amorphous Mg35Te33Ga20Al12 oxide | ML-r2SCAN+rVV10 (remark: a learned potential made the glass) | Young's modulus E 80 GPa
W67Co26P7 amorphous alloy | ML-r2SCAN (remark: a learned potential made the glass; the modulus is about 15% above a fully relaxed glass's) | Young's modulus E 214 GPa
a-Co45B46Fe9 | ML-r2SCAN (remark: a learned potential made the glass; the modulus is about 15% above a fully relaxed glass's) | Young's modulus E 230 GPa
amorphous 80.9TiO2–9.3Bi2O3–9.8WO3 (mol%) | ML-r2SCAN+rVV10 (remark: a learned potential made the glass) | Young's modulus E 96 GPa
amorphous 35.1Ta2O5–33.8SiO2–31.1HfO2 (mol%) | ML-r2SCAN+rVV10 (remark: a learned potential made the glass) | Young's modulus E 88 GPa
amorphous 50CaO–40SiO2–10ZrO2 (mol%) | ML-r2SCAN+rVV10 (remark: a learned potential made the glass) | Young's modulus E 77 GPa
amorphous Sn63B15Zr15Fe7 oxide | ML-r2SCAN+rVV10 (remark: a learned potential made the glass) | Young's modulus E 119 GPa
amorphous Bi94La6 oxide | ML-r2SCAN+rVV10 (remark: a learned potential made the glass) | Young's modulus E 40.3 GPa
amorphous W73Nb18H9 | ML-r2SCAN (remark: a learned potential made the glass; the modulus is about 15% above a fully relaxed glass's) | Young's modulus E 200 GPa
amorphous 80.2TiO2-9.4GeO2-4.2Al2O3-6.2ZrO2 (mol%) | ML-r2SCAN+rVV10 (remark: a learned potential made the glass) | Young's modulus E 121 GPa
amorphous Co73Zr27 | ML-r2SCAN (remark: a learned potential made the glass; the modulus is about 15% above a fully relaxed glass's) | Young's modulus E 126 GPa
amorphous Hf75Si19Sr6 oxide | ML-r2SCAN+rVV10 (remark: a learned potential made the glass) | Young's modulus E 123 GPa
Fe87Ta7Si6 amorphous alloy | ML-r2SCAN (remark: a learned potential made the glass; the modulus is about 15% above a fully relaxed glass's) | Young's modulus E 151 GPa
a-Si0.65Ba0.21La0.14O1.338N0.255 | ML-r2SCAN+rVV10 (remark: a learned potential made the glass) | Young's modulus E 73 GPa
a-Ge12Si77Se11 | ML-r2SCAN+rVV10 (remark: a learned potential made the glass) | Young's modulus E 86 GPa
a-Si0.71Al0.25B0.04O0.87N0.657 | ML-r2SCAN+rVV10 (remark: a learned potential made the glass) | Young's modulus E 154 GPa
a-Sb31Si45Se24 | ML-r2SCAN+rVV10 (remark: a learned potential made the glass) | Young's modulus E 43.9 GPa
Fe67B22Ga11 amorphous alloy | ML-r2SCAN (remark: a learned potential made the glass; the modulus is about 15% above a fully relaxed glass's) | Young's modulus E 164 GPa
amorphous Sb39Ge16Te45 | ML-r2SCAN+rVV10 (remark: a learned potential made the glass) | Young's modulus E 24.7 GPa
amorphous Sb8Ge51Te38Se3 | ML-r2SCAN+rVV10 (remark: a learned potential made the glass) | Young's modulus E 34.1 GPa
a-Si38Sc29S33 | ML-r2SCAN+rVV10 (remark: a learned potential made the glass) | Young's modulus E 74 GPa
Fe71La19Nb7Ti3 amorphous alloy | ML-r2SCAN (remark: a learned potential made the glass; the modulus is about 15% above a fully relaxed glass's) | Young's modulus E 71 GPa
amorphous 67SiO2–24.9SrO–8.1Y2O3 (mol%) | ML-r2SCAN+rVV10 (remark: a learned potential made the glass) | Young's modulus E 70 GPa
amorphous Si92H8 at 2.389 g/cm³ | ML-r2SCAN+rVV10 (remark: a learned potential made the glass) | Young's modulus E 115 GPa
amorphous 32.9In2O3–32.9SiO2–24.3GeO2–10Ga2O3 (mol%) | ML-r2SCAN+rVV10 (remark: a learned potential made the glass) | Young's modulus E 90 GPa
amorphous Zr70Y16B14 oxide | ML-r2SCAN+rVV10 (remark: a learned potential made the glass) | Young's modulus E 128 GPa
a-AlO0.435N0.71 | ML-r2SCAN+rVV10 (remark: a learned potential made the glass) | Young's modulus E 210 GPa
amorphous Y72Si28 oxynitride with 37% N | ML-r2SCAN+rVV10 (remark: a learned potential made the glass) | Young's modulus E 115 GPa
a-Nb62N26H12 (2.318 g/cc) | ML-r2SCAN+rVV10 (remark: a learned potential made the glass) | Young's modulus E 202 GPa
amorphous 81SnO2-19ZnO (mol%) | ML-r2SCAN+rVV10 (remark: a learned potential made the glass) | Young's modulus E 124 GPa
W62Y19B11Al8 amorphous alloy | ML-r2SCAN (remark: a learned potential made the glass; the modulus is about 15% above a fully relaxed glass's) | Young's modulus E 133 GPa
Cu48Fe15Al28P9 amorphous alloy | ML-r2SCAN (remark: a learned potential made the glass; the modulus is about 15% above a fully relaxed glass's) | Young's modulus E 110 GPa